These calculated values have been blurred a little, so none is exact

At the approximate HSE06 level, C on O's site next to Ta on Hf's site in monoclinic HfO2 (space group P21/c) shows a binding energy (Fermi level at the conduction band's bottom) of -0.2 eV.
According to approximate HSE06, Li on Ga's site next to Sn on Ga's site in alpha-GaN has a neutral complex dissociation energy of 3.76 eV.
At the approximate HSE06 level, Cl on C's site next to vanadium (V, which isn't a vacancy) on Si's site in 4H-SiC (space group P63mc) shows a (-1/0) acceptor level below the conduction band of 0.05 eV.
At the approximate HSE06 level, Ge on Zr's site next to Hf on Zr's site in monoclinic ZrO2 shows a binding energy (positive if they attract) (between neutral defects) of 0.14 eV.
At the approximate HSE06 level, a complex of S at an O site and a K atom at an interstitial site in α-quartz SiO2 (remark: S_O–K_i(+1) is lower with its parts further apart; the host may rearrange around S_O–K_i(-1)) shows a location of ε(+1/-1) above the valence band edge of 6.14 eV.
At the approximate HSE06 level, a vacancy on the N sublattice paired with the H interstitial at nearest-neighbour distance in 2H-AlN shows a binding energy of the pair in charge state -2 of 0.37 eV.